Surrogate-model predictions

With ML-predicted HSE, we obtain for a zirconium substitutional on hafnium complexed with the nickel interstitial in monoclinic HfO2 (remark: shallow levels aren't counted) a transition level above valence band (+2/+1) of 2.24 eV.